Surrogate-model predictions (not first-principles results)

Formula, Space group, Functional, States at Fermi level with spin-orbit coupling [per eV per atom]
Hf3Si2P, Immm, ML-DFT-r2SCAN, 0.304
NbHf2Se6, P6/mmm, ML-DFT-r2SCAN, 0.331
Bi8NiBa4, Pmm2, ML-r2SCAN+rVV10, 0.415
Hf2YP, Cmcm, ML-DFT-r2SCAN, 0.606
ScAm5N6, C2/m, ML-DFT-r2SCAN, 0.96
GaRhZr, P-62m, ML-DFT-r2SCAN, 0.567
ZnGa4Y2Ge3, P-4m2, ML-DFT-r2SCAN, 0.301
MnSiSb, Fddd, ML-DFT-r2SCAN, 0.416